Machine-learning estimates, not calculations

* orthorhombic CuTe(001)/tetragonal Ba₂SnO₄(001) stack: ML-r2SCAN+rVV10 (remark: this method failed a lab check: work of separation) interface separation energy 0.4 J/m²
* orthorhombic IrGe(001)/wurtzite-derived Zn₂PN₃(100) stack: ML-r2SCAN+rVV10 (remark: this method failed a lab check: work of separation) interface separation energy 1.7 J/m²
* trigonal Sb₂Te(0001)/cubic MgAu(100) stack: ML-r2SCAN+rVV10 interface separation energy 1.2 J/m²
* tetragonal Ta₃B₂(100)/orthorhombic BaPd(010) stack: ML-r2SCAN+rVV10 interface separation energy 2.4 J/m²
* tetragonal Hf₃Ge₂(100)/scheelite-type CaZnF₄(001) stack: ML-r2SCAN+rVV10 (remark: this method failed a lab check: work of separation) interface separation energy 1.9 J/m²
* fcc Cu(111)/cubic ScPt₃(110) stack: ML-r2SCAN+rVV10 interface separation energy 3.7 J/m²
* orthorhombic BiTaO₄(110)/orthorhombic MgSiN₂(100) stack: ML-r2SCAN+rVV10 interface separation energy 1.6 J/m²
* tetragonal Zr₃Si(110)/monoclinic YTaO₄(001) stack: ML-r2SCAN+rVV10 (remark: this method failed a lab check: work of separation) interface separation energy 2.4 J/m²
* cubic Nb₃Sn(100)/cubic ZnTe(100) stack: ML-r2SCAN+rVV10 (remark: this method failed a lab check: work of separation) interface separation energy 1.6 J/m²
* rhombohedral NiS(112̄0)/rhombohedral Zr₃O(0001) stack: ML-r2SCAN+rVV10 interface separation energy 3.8 J/m²
* cubic LaN(100)/HfO₂(010) [Pbca] stack: ML-r2SCAN+rVV10 interface separation energy 2 J/m²
* rhombohedral RbSmO₂(0001)/rhombohedral Sb₂Te₃(0001) stack: ML-r2SCAN+rVV10 interface separation energy 0.3 J/m²
* rhombohedral MoB₂(011̄2)/hexagonal Ru(0001) stack: ML-r2SCAN+rVV10 interface separation energy 4.2 J/m²
* Fm-3m Ir2P(110) on Pm-3m AuZn(110): ML-r2SCAN+rVV10 interface separation energy 2.9 J/m²
* hexagonal TaSi₂(101̄0)/cubic ZrRu(100) stack: ML-r2SCAN+rVV10 interface separation energy 5.1 J/m²
* tetragonal CdZnTe₂(100) [zincblende (110)]/α-CaF₂(110) stack: ML-r2SCAN+rVV10 interface separation energy 0.3 J/m²
* cubic Ir(111)/trigonal Ta₂C(101̄0) stack: ML-r2SCAN+rVV10 interface separation energy 6.4 J/m²
* tetragonal SrGa₄(112)/tetragonal PaAs₂(001) stack: ML-r2SCAN+rVV10 interface separation energy 1 J/m²
* trigonal GaPO₄(101̄0)/trigonal SiO₂(101̄0) stack: ML-r2SCAN+rVV10 interface separation energy 2.5 J/m²
* orthorhombic Cu₃AsS₄(010)/orthorhombic LaOS(110) stack: ML-r2SCAN+rVV10 interface separation energy 0.8 J/m²
* trigonal Pr₂O₂S(0001)/trigonal MgI₂(0001) stack: ML-r2SCAN+rVV10 interface separation energy 0.3 J/m²
* Pm-3m BaNbO3(100) on P21/c Ca3WO6(001): ML-r2SCAN+rVV10 (remark: this method failed a lab check: work of separation) interface separation energy 2.8 J/m²
* hexagonal FeSn(101̄0)/trigonal SrZn₂P₂(0001) stack: ML-r2SCAN+rVV10 (remark: this method failed a lab check: work of separation) interface separation energy 1.1 J/m²
* cubic CsF(100)/orthorhombic SrN₆(001) stack: ML-r2SCAN+rVV10 interface separation energy 0.3 J/m²
* tetragonal MoSi₂(101)/tetragonal SnO₂(100) stack: ML-r2SCAN+rVV10 (remark: this method failed a lab check: work of separation) interface separation energy 2.1 J/m²
* Be(0001)/FeB-structured TiB(101) interface: ML-r2SCAN+rVV10 (remark: this method has passed no lab check, and failed one on pairs that react) work of interfacial separation per unit area 3.2 J/m²
* Pnnm CaBr2(110) on Pnnm PtO2(010): ML-r2SCAN+rVV10 interface separation energy 0.9 J/m²
* CuAu(101)/rock salt-structured TiN(110) interface: ML-r2SCAN+rVV10 (remark: this method has passed no lab check, and failed one on pairs that react) work of interfacial separation per unit area 2.6 J/m²
* cubic HfO₂(110)/cubic ZnSe(110) stack: ML-r2SCAN+rVV10 interface separation energy 0.8 J/m²
* Fm-3m Ca(100) on Pnma SrSnO3(010): ML-r2SCAN+rVV10 (remark: this method failed a lab check: work of separation) interface separation energy 3.4 J/m²
* CsCl-type ErMg(110)/cubic Laves phase YRh₂(110) stack: ML-r2SCAN+rVV10 interface separation energy 3.5 J/m²
* Fm-3m Pt(111) on Fm-3m Th(111): ML-r2SCAN+rVV10 interface separation energy 5 J/m²